Values estimated by a neural network for known or invented materials.

- Mn2SnS5 [Pbam]: ML-r²SCAN predicted gap slope with log volume 1.6 eV
- rhombohedral MnSiAsW [R3̄m, #166]: ML-r²SCAN resistivity times mean free path 32 ×10⁻¹⁶ Ω m²